Estimates for ideal, clean interfaces

compound; theory; remark; result
Pm-3m LaZn(100) on Fm-3m Ir(110); ML-r2SCAN+rVV10; -; ideal work of separation (W_sep) 4.75 J m-2
cubic ZrB12(111) grown on rhombohedral Tl2O(0001); ML-r2SCAN+rVV10; this method failed a lab check: work of separation; ideal work of separation (W_sep) 0.8 J m-2
P63/mmc MnSb(10-11) on R-3m Ti8C5(01-12); ML-r2SCAN+rVV10; -; ideal work of separation (W_sep) 2.68 J m-2
tetragonal Mo5Si3(101) grown on tetragonal Nb5Si3(101); ML-r2SCAN+rVV10; -; ideal work of separation (W_sep) 5.73 J m-2
hexagonal Li3As(0001) grown on monoclinic Ga4GeO8(20-1); ML-r2SCAN+rVV10; -; ideal work of separation (W_sep) 0.8 J m-2
D03 LaMg3(110) grown on cubic SrZrO3(110); ML-r2SCAN+rVV10; this method failed a lab check: work of separation; ideal work of separation (W_sep) 1.42 J m-2
cubic BaZrO3(100) grown on defect chalcopyrite ZnIn2Se4(001); ML-r2SCAN+rVV10; -; ideal work of separation (W_sep) 1.2 J m-2
orthorhombic Ag3Sn(100) grown on cubic AlP(110); ML-r2SCAN+rVV10; this method failed a lab check: work of separation; ideal work of separation (W_sep) 0.88 J m-2
Cd(0001) in contact with Bi2O3(−101) (bismite type); ML-r2SCAN+rVV10; this method failed a lab check: a work of adhesion's change between two substrates; separation work 0.57 J m-2
Cmcm CrB(021) on Pm-3m MgPd(100); ML-r2SCAN+rVV10; -; ideal work of separation (W_sep) 4.31 J m-2
tetragonal Pd4Se(001) grown on cubic LiBr(100); ML-r2SCAN+rVV10; this method failed a lab check: work of separation; ideal work of separation (W_sep) 0.84 J m-2
orthorhombic Ir2Si(010) grown on antifluorite Rh2P(110); ML-r2SCAN+rVV10; -; ideal work of separation (W_sep) 3.85 J m-2
orthorhombic LaRh(111) grown on cubic BaMoO3(100); ML-r2SCAN+rVV10; -; ideal work of separation (W_sep) 2.73 J m-2
Fm-3m ScSb(100) on Im-3m Nb(111); ML-r2SCAN+rVV10; -; ideal work of separation (W_sep) 2.14 J m-2
Y(0001) in contact with B-terminated TiB2(0001) (aluminium diboride type); ML-r2SCAN+rVV10; this method has passed no lab check, and failed one on pairs that react; separation work 5.16 J m-2
hexagonal Hf(0001) grown on CsCl-type ThTe(110); ML-r2SCAN+rVV10; -; ideal work of separation (W_sep) 2.47 J m-2
monoclinic NbAs2(001) grown on trigonal Ti2O(0001); ML-r2SCAN+rVV10; -; ideal work of separation (W_sep) 4.02 J m-2
Pm-3m LaPd3(110) on Fm-3m Rb2O(110); ML-r2SCAN+rVV10; this method failed a lab check: work of separation; ideal work of separation (W_sep) 1.16 J m-2
CuPd(110) in contact with LiF(110) (rock salt type); ML-r2SCAN+rVV10; this method failed a lab check: a work of adhesion's change between two substrates; separation work 0.67 J m-2
P212121 BaGeO3(001) on Cmce LaOS(201); ML-r2SCAN+rVV10; -; ideal work of separation (W_sep) 0.7 J m-2
Zn(0001) in contact with LaInO3(001) (orthorhombic perovskite type); ML-r2SCAN+rVV10; this method failed a lab check: a work of adhesion's change between two substrates; separation work 0.93 J m-2
P4/nmm BaHBr(001) on Pnma SrZnO2(100); ML-r2SCAN+rVV10; -; ideal work of separation (W_sep) 0.3 J m-2
Co(0001) in contact with BaF2(111) (fluorite type); ML-r2SCAN+rVV10; this method failed a lab check: a work of adhesion's change between two substrates; separation work 0.51 J m-2
D03 LaMg3(111) grown on cubic ScPdSb(100); ML-r2SCAN+rVV10; this method failed a lab check: work of separation; ideal work of separation (W_sep) 1.89 J m-2
R-3m Y2C(0001) on I4/mmm TiGa3(001); ML-r2SCAN+rVV10; -; ideal work of separation (W_sep) 2.73 J m-2
hexagonal TiB2(0001) grown on tetragonal BaS3(100); ML-r2SCAN+rVV10; this method failed a lab check: work of separation; ideal work of separation (W_sep) 4.49 J m-2
CrB-type TaB(010) grown on tetragonal TlAlF4(001); ML-r2SCAN+rVV10; this method failed a lab check: work of separation; ideal work of separation (W_sep) 0.66 J m-2
tetragonal V8N(110) grown on orthorhombic Cu2SnTe3(010); ML-r2SCAN+rVV10; -; ideal work of separation (W_sep) 2.88 J m-2
cubic Co2MnSi(110) grown on L12 NbRh3(110); ML-r2SCAN+rVV10; -; ideal work of separation (W_sep) 4.38 J m-2
Ba(110) on BaF2(111) (fluorite structure); ML-r2SCAN+rVV10; this method failed a lab check: a work of adhesion's change between two substrates; separation work 0.44 J m-2
Ibam V6Si5(110) on P63/mmc Sr(0001); ML-r2SCAN+rVV10; -; ideal work of separation (W_sep) 2.13 J m-2
orthorhombic Ru4Si3(001) grown on cubic NaCl(100); ML-r2SCAN+rVV10; this method failed a lab check: work of separation; ideal work of separation (W_sep) 0.64 J m-2